# Estimates from a network trained on simulations for known or invented materials

## Si3Ge–In2Si2O7 interface
ML-r2SCAN with hybrid band edges results
remark: a learned potential made the glass; this method failed a lab check
electron injection barrier: 0.17 eV

## 1L-MoSe2–La0.8Mg0.2O1.4 interface
ML-r2SCAN with hybrid band edges results
remark: a learned potential made the glass; this method failed a lab check
electron injection barrier: 3.37 eV

## amorphous Si0.6Zr0.4O1.22N0.52 on GaN
ML-r2SCAN with hybrid band edges results
remark: a learned potential made the glass; this method failed a lab check
electron injection barrier: 1.98 eV

## GaN–In0.6Ca0.4O1.3 interface
ML-r2SCAN with hybrid band edges results
remark: a learned potential made the glass; this method failed a lab check
electron injection barrier: -0.92 eV

## amorphous Ga2Ge2O7 on Ge
ML-r2SCAN with hybrid band edges results
remark: a learned potential made the glass; this method failed a lab check
electron injection barrier: 0.74 eV

## amorphous Ta0.7La0.3O1.34N0.57 on GaN
ML-r2SCAN with hybrid band edges results
remark: a learned potential made the glass; this method failed a lab check
electron injection barrier: 0.88 eV

## InSb–B2Hf2O7 interface
ML-r2SCAN with hybrid band edges results
remark: a learned potential made the glass; this method failed a lab check
electron injection barrier: 3.89 eV

## amorphous Al0.8La0.2O1.5 on monolayer WSe2
ML-r2SCAN with hybrid band edges results
remark: a learned potential made the glass; this method failed a lab check
electron injection barrier: 1.95 eV

## Ge–Sc0.9Ta0.1O1.6 interface
ML-r2SCAN with hybrid band edges results
remark: a learned potential made the glass; this method failed a lab check
electron injection barrier: 2.56 eV

## SiGe3–Ta0.8Ba0.2O2.2 interface
ML-r2SCAN with hybrid band edges results
remark: a learned potential made the glass; this method failed a lab check
electron injection barrier: 1.55 eV

## GaAs–AlO1.29N0.14 interface
ML-r2SCAN with hybrid band edges results
remark: a learned potential made the glass; this method failed a lab check
electron injection barrier: 2.04 eV

## GaN–Nb0.7Er0.3O2.2 interface
ML-r2SCAN with hybrid band edges results
remark: a learned potential made the glass; this method failed a lab check; 4f levels left out
electron injection barrier: 0.97 eV